Within ML-r²SCAN+rVV10, YBaOx glass (Y:Ba = 53:47) (remark: a learned potential made the glass) is found to have a density of 5.21 g/cm³.